Estimates, from a fitted model

# ML-estimated static dielectric constant; ML-estimated T_m [K]
Eu₃MnTa₂O₉ 30.6, 2036
SH5ClF2 4.99, 249
KH5O3 6.5, 489
Gd2TiCoO6 25.0, 2096
Si₃Ge₃Bi₄O₁₈ 13.2, 1301
Ba₅Ta₂.₄₂Nb₁.₅₈O₁₅ 29.9, 2072
NdZrSbO₆ 17.8, 2180
SrCCl₃ 6.8, 770
Cs3Nb9(WO8)4 48.4, 1740
Pd₂O₂NI 8.0, 865
Ba2LaTaO6 39.7, 2558
NaCoSe₂O₆ 8.0, 914
Ba₄Eu₂S₇ 14.3, 1801
Ba2Mg0.97Zn0.03WO6 18.4, 2202
Ca4DyAl3O10 11.8, 2015
NaGaP₂O₇ 8.0, 1286
monoclinic Lu₃AsO₃ [C2/m, no. 12] 19.3, 2296
DyTiNbO6 27.0, 2009
YDyO₃ 16.8, 2511
orthorhombic HoCo₀.₈Ni₀.₂O₃ [Pnma, no. 62] 17.4, 1937
Cd₂Si 22.8, 854
Ba2La0.036Ta0.5Nb0.5InO6.054 29.7, 2205
LiNdV₄O₁₂ 11.5, 1271
orthorhombic PrAuO₃ [Pnma, no. 62] 13.4, 1725
hexagonal In₀.₉₄B₀.₀₆N [P6₃mc, no. 186] 13.4, 1596
Ca₉FeSi₂O₁₄ 11.6, 1909
Ba₅Nb₂Sb₂O₁₅ 24.0, 1952
HoTiNbSe6 31.1, 1464
CdCN 9.2, 825
Ba₆V₄Ni₃Ge₇S₂₉ 11.4, 1367
monoclinic Mg₀.₉V₂Zn₀.₁O₆ [C2/m, no. 12] 12.0, 1150
Gd₂GeO₅ 13.0, 2097